Surrogate-model predictions

the Fm3̄m scandium antimonide (100)/Fm3̄m rubidium telluride (110) interface was studied in surrogate r2SCAN+rVV10 (remark: this method failed a lab check: work of separation), where its work of separation equals 0.4 J/m².
Within surrogate r2SCAN+rVV10, the Pa3̄ palladium diarsenide (100)/Pnma molybdenum trioxide (100) interface (remark: this method failed a lab check: work of separation) is found to have a work of separation of 0.46 J/m².
Within surrogate r2SCAN+rVV10, Cmcm BaZnOS(001) on I4/mmm Dy2O2Te(101) is found to have a work of separation of 0.81 J/m².
Within surrogate r2SCAN+rVV10, the P2₁3 rhodium silicide (110)/P4mm lead titanate (100) interface (remark: this method failed a lab check: work of separation) is found to have a work of separation of 1.27 J/m².
Within surrogate r2SCAN+rVV10, the F4̄3m gallium phosphide (100)/P6₃/mmc molybdenum disulfide (0001) interface is found to have a work of separation of 0.3 J/m².
Within surrogate r2SCAN+rVV10, the Pm3̄n V₃Ge (100)/P2₁/c Pd₇Se₂ (101̄) interface is found to have a work of separation of 3.95 J/m².
the Pa3̄ zinc diselenide (110)/P4₂/nmc zirconia (100) interface was studied in surrogate r2SCAN+rVV10, where its work of separation equals 0.66 J/m².
C2/c Pd5B2(201) on Pnnm Pd2B(010) was studied in surrogate r2SCAN+rVV10, where its work of separation equals 3.27 J/m².